Learned estimates of DFT results for real and hypothetical materials (not calculations).

When BaZnCl4 [No. 52] is calculated with ML-r²SCAN+rVV10, the elastic tensor component C13 is 21 GPa.
We ran ML-r²SCAN+U on RbCaNpCl6 [P-31c] and found that its elastic tensor component C13 is 14 GPa.